Every entry in this file is a machine-learned estimate of what the listed functional would return, not a calculated or measured result. Some random noise has been added.

We report the surrogate HSE06 total binding energy for the vacancy-centred Te2AlV cluster in silicon (remark: all defects neutral) as about 6.80 eV.
Next is the interface between Sn(100) and B-type pentoxide-type Nb2O5(111) containing H at 0.20 monolayer coverage (remark: this method failed a lab check: a work of adhesion's change between two substrates), where surrogate r2SCAN+rVV10 puts the work of separation at 0.4 J/m2.
The surrogate r2SCAN prediction for the relaxed adhesion energy (work per area to split the interface, minimized over which surface keeps the impurity) of Pt(111) on Ga2O3(100) (β-gallia structure) with 9.5 atoms/nm² of Cl between them (remark: not checked against measurements) is 0.0 J/m².
With the surrogate HSE06 functional, the neutral binding energy (referenced to the two isolated neutral defects, positive if pairing is favoured) for the nearest-neighbour configuration of a single Sc atom replacing Si and one P atom in place of a host Ge atom in SiGe works out to 2.1 eV.
At the surrogate HSE06 level, the overall cluster binding energy (all species neutral, positive when more stable than the fully separated parts) for a single ZnAs3V defect in germanium is 5.4 eV.
For a system consisting of a pair of adjacent defects in In2O3 comprising interstitial vanadium and W occupying one In site (remark: all defects neutral), the surrogate HSE06 defect-defect binding energy is 0.0 eV.
The surrogate HSE06 data give the complex binding energy (sum of the two neutral formation energies minus that of the neutral pair) for an interstitial Mo atom next to Zn substituting for Si in silicon as 2.4 eV.
Surrogate HSE06 puts the defect binding energy (pair and separate parts all uncharged, positive means bound) for one B atom in an interstitial position and the Mn-on-Ga substitution in adjacent positions in the zinc-blende GaP lattice at 1.8 eV.
For a defect pair in La2O3 with Te on the O sublattice next to the Br_O substitutional defect, we find the surrogate HSE06 binding energy (separated minus paired, all defects neutral) to be -1.2 eV.
For the Sr(001)/BaO-ended BaZrO3(001) (cubic perovskite structure) interface after the addition of Cl impurities at 8.9e14 cm⁻² (remark: not checked against measurements), surrogate r2SCAN gives the relaxed separation work as 0.12 J/m².
Question: For the first-neighbour pair formed by an extra H atom between lattice sites and interstitial H in Sc2O3 (Ia-3), what is the binding energy (separated minus paired, all defects neutral) in surrogate HSE06? Answer: 0.7 eV.
When the interface between TiN(001) and rock salt-type HfC(001) containing 1.2e15 atoms/cm² of B (remark: this method has passed no lab check, and failed one on pairs that react) is treated with surrogate r2SCAN+rVV10, the relaxed separation energy per unit area is 2.1 J/m².
For the NiGa/Si(111) heterointerface hosting interstitial Ti (remark: an idealized interface), surrogate r2SCAN gives the segregation energy per dopant atom as -2.0 eV.
The surrogate r2SCAN+rVV10 result for the impurity-modified work of separation of the Ru(0001)/B-ended aluminium diboride-type ZrB2(0001) stack with a sheet density of 1.2e15 Mn atoms per cm² between the layers (remark: this method has passed no lab check, and failed one on pairs that react) is 5.20 J/m2.
[surrogate r2SCAN] The segregation energy (minimum dopant energy over interface sites minus its energy within the semiconductor) for one Ga atom in place of a host Si atom at the interface that Si(111) forms with Pt2Si (ThH2 type) (remark: an idealized interface) is -0.07 eV.
System: Al on the Ge sublattice and a single Si vacancy on neighbouring sites in SiGe, ordered as zinc blende (the real alloy is random); functional: surrogate HSE06; pair binding strength (energy by which the neutral pair lies below its separate neutral constituents): 0.97 eV.
The short answer is that the surrogate r2SCAN segregation energy for the La/Si(111) heterointerface hosting Zr at an interstitial site (remark: an idealized interface) is about -2.20 eV.
Next is the V_O defect and one vanadium atom in an interstitial position in adjacent positions in the HfO2 (P21/c) lattice, where surrogate HSE06 puts the neutral binding energy (referenced to the two isolated neutral defects, positive if pairing is favoured) at 1.6 eV.
